{"compound": "trigonal Pt4Hf2LiKSO16", "space_group": "P31c", "method": "ML-r²SCAN", "electron effective mass [m_e]": 1.89}
{"compound": "tetragonal CrAgO4", "space_group": "P4/n", "method": "ML-r2SCAN+U+rVV10", "electron effective mass [m_e]": 3.0}
{"compound": "Ba2Nd2NiTe2O12", "space_group": "R-3m", "method": "ML-r2SCAN+U", "electron effective mass [m_e]": 0.74}
{"compound": "SCl2O6", "space_group": "C2/c", "method": "ML-r2SCAN+rVV10", "electron effective mass [m_e]": 2.49}
{"compound": "monoclinic S9H13BrO4", "space_group": "P21", "method": "ML-r2SCAN+rVV10", "electron effective mass [m_e]": 6.0}
{"compound": "tetragonal TlBrF", "space_group": "P4/mbm", "method": "ML-r²SCAN", "electron effective mass [m_e]": 0.64}
{"compound": "Li2Sc2Ga2Se7", "space_group": "C2/c", "method": "ML-r2SCAN+rVV10", "electron effective mass [m_e]": 0.73}
{"compound": "triclinic Ca5TiSn4B10O30", "space_group": "P-1", "method": "ML-r²SCAN", "electron effective mass [m_e]": 17.3}
{"compound": "triclinic Sc2Ni2O5", "space_group": "P1", "method": "ML-r2SCAN+U+rVV10", "electron effective mass [m_e]": 8.2}
{"compound": "MnBPO4(OH)2", "space_group": "P3221", "method": "ML-r2SCAN+U", "electron effective mass [m_e]": 0.54}
{"compound": "Ca8LaHfTi4O16", "space_group": "Cm", "method": "ML-r2SCAN+U", "electron effective mass [m_e]": 1.85}
{"compound": "Ba2AcGaNF7", "space_group": "Cmc21", "method": "ML-r²SCAN", "electron effective mass [m_e]": 0.58}
{"compound": "monoclinic GaNaGe2Se6", "space_group": "Cc", "method": "ML-r2SCAN+rVV10", "electron effective mass [m_e]": 0.93}
{"compound": "tetragonal HgLiPSe4", "space_group": "I-4", "method": "ML-r2SCAN+rVV10", "electron effective mass [m_e]": 0.63}
{"compound": "rhombohedral PuPb2NaO6", "space_group": "R3", "method": "ML-r²SCAN", "electron effective mass [m_e]": 14.5}
{"compound": "tetragonal CuLuO4H4Cl", "space_group": "P4/n", "method": "ML-r²SCAN", "electron effective mass [m_e]": 17.9}